Estimates from a network trained on simulations for real and hypothetical materials (not first-principles results):

With ML-r2SCAN+rVV10, we obtain for Y4PdTe2Se (P2/m) a spectral reflectance R(λ) at 450 nm of 28.8 %.

With ML-r²SCAN, we obtain for NiHf4P (P4/mcc) a spectral reflectance R(λ) at 450 nm of 48.8 %.

Calculations on Ga3ScLa (Cmcm) with ML-r²SCAN yield a spectral reflectance R(λ) at 450 nm of 45.0 %.

Calculations on Co11SbPSe3 (Immm) with ML-r²SCAN yield a spectral reflectance R(λ) at 450 nm of 50.7 %.

With ML-r²SCAN, we obtain for Al2CuCe3 (P4/mmm) a spectral reflectance R(λ) at 450 nm of 55.6 %.

Calculations on AlPdCoLa (F-43m) with ML-r²SCAN yield a spectral reflectance R(λ) at 450 nm of 48.5 %.

Calculations on Mg3Zn2Sr (P6/mmm) with ML-r²SCAN yield a spectral reflectance R(λ) at 450 nm of 68.8 %.

Calculations on WMn2Si (P4/mmm) with ML-r²SCAN yield a spectral reflectance R(λ) at 450 nm of 56.9 %.

Calculations on Au2CoTe2 (P-3m1) with ML-r2SCAN+rVV10 yield a spectral reflectance R(λ) at 450 nm of 52.3 %.

Calculations on TbCu2Si2 (I4/mmm) with ML-r²SCAN yield a spectral reflectance R(λ) at 450 nm of 46.8 %.

With ML-r²SCAN, we obtain for Na2CaZr4Ti2N3 (P-3m1) a spectral reflectance R(λ) at 450 nm of 43.1 %.

Calculations on Bi9Ga4Hf20N3 (P63/mcm) with ML-r²SCAN yield a spectral reflectance R(λ) at 450 nm of 48.7 %.

Calculations on Zr4CoRh3 (Pm) with ML-r²SCAN yield a spectral reflectance R(λ) at 450 nm of 51.0 %.

Calculations on AuAgZn3Hf3 (Pmm2) with ML-r²SCAN yield a spectral reflectance R(λ) at 450 nm of 50.3 %.

Calculations on In2Rh3La (Cmcm) with ML-r²SCAN yield a spectral reflectance R(λ) at 450 nm of 48.0 %.

With ML-r²SCAN, we obtain for BiPdSb (P21/c) a spectral reflectance R(λ) at 450 nm of 63.9 %.